Estimates, from a fitted model

Columns: ML-estimated longitudinal velocity [km s⁻¹]; ML-estimated Young modulus [GPa]; ML-estimated bulk modulus [GPa]; ML-estimated thermal conductivity [W/(m K)]; ML-estimated Debye characteristic temperature [kelvins]
Ni3Mo2S0.2Se0.8O11: 5.5 111 96 2.62 410
RbCa2P15: 4.65 46.6 26.7 2.43 300
InGaS2Se: 3.66 48.9 37.6 1.40 230
Ti2AlC0.8N0.2: 8.6 273 147 31.3 700
PtWN2: 5.3 267 298 23.2 360
As3Bi5Se3: 3.02 58 49.9 0.74 170
AgBTe2: 3.63 57 55 2.02 190
Ti2BTe [P63/mmc, #194]: 5.9 186 124 23.6 410
Ti2RuC: 7.0 250 203 26.3 510
RbYSnF8: 3.91 50.0 34.2 1.36 280
CaLaAlS4: 5.1 70 55 1.28 310
KGe8Al7: 5.1 76 60 5.8 310
Ce3FeCrS7: 4.64 81 70 1.33 290
LuCo0.03Ni0.97Sb [F-43m, #216]: 4.46 151 107 3.82 310
HfTi3AlN [P63/mmc, #194]: 6.6 240 162 10.3 450
Sn0.3Ge0.7: 4.41 86 65 7.8 290
ZnCrBi2Ir2: 3.68 105 123 2.73 190
K2NaCe3GaP5: 4.30 60 43.6 1.43 260
Zr3SiC2: 7.5 298 174 27.8 600
Ni4Sb7.8Sn4.2: 4.14 104 75 24.8 240
Ir3N: 5.4 397 349 41.7 360
Ho2MgMn6Ge5: 4.97 148 99 3.32 360
MgSnP2: 5.4 74 63 7.8 350
Ta0.7Zr0.3FeSb: 5.1 215 148 5.6 340
ZrFZn: 5.4 144 109 9.4 360
Br3Sc: 2.83 25.9 15.5 1.70 170
NdGaPt: 3.65 82 107 10.0 210
Na3SmSb2: 3.62 50 32.3 1.45 240
Ba0.93K0.07Mn2P2: 4.54 81 50 2.77 330
K0.91Ca0.2Al1.09Si2.8O8: 6.7 96 65 2.57 540
GaMo2 [Fd-3m, #227]: 6.0 266 219 19.6 440